Estimated by a model fitted to DFT

With ML-r2SCAN+rVV10, we obtain for the Ni3P (100)/LaNi2 (111) interface an interface separation energy of 3.02 J/m².
With ML-r2SCAN+rVV10, we obtain for Sr(111) on ZrC(001) (rock salt structure) (remark: this method has passed no lab check, and failed one on pairs that react) a work of interfacial separation per unit area of 1.24 J/m².
With ML-r2SCAN+rVV10, we obtain for the monoclinic Ga2O3 (100)/BaZnO2 (01-12) interface an interface separation energy of 1.41 J/m².
With ML-r2SCAN+rVV10, we obtain for I-4 Ti3Ge(101) on P-6m2 MoP(0001) an interface separation energy of 4.35 J/m².